Estimated by a model fitted to DFT

* rutile SnO$_{2}$, N$_{\mathrm{O}}$–N$_{\mathrm{O}}$ center: ML-predicted HSE06 (remark: shallow levels aren't counted) transition level above valence band (+4/+3) 1.19 eV